1. amorphous As51Y32Ti17 oxynitride with 5% N: an ML model of a learned potential density 4.4 g/cm^3